{"formula": "Fe1 Hf1 S1", "sg": "P4/nmm, tetragonal", "xc": "ML-PBEsol+SOC", "bulk resistivity at room temperature [μΩ·cm]": 46}
{"formula": "Ge2 Pd3", "sg": "P4/mbm, tetragonal", "xc": "ML-PBEsol", "bulk resistivity at room temperature [μΩ·cm]": 24}
{"formula": "Ca1 Pd2 Sc1", "sg": "P4/mmm, tetragonal", "xc": "ML-PBEsol", "bulk resistivity at room temperature [μΩ·cm]": 9}
{"formula": "Sc2AsF2", "sg": "P-3m1", "xc": "ML-r2SCAN", "bulk resistivity at room temperature [μΩ·cm]": 54}